Approximate values from a learned model (not first-principles results)

[ML-r²SCAN] IrPdGa2 [P4/mmm, #123]: transverse acoustic velocity = 2.0 km s⁻¹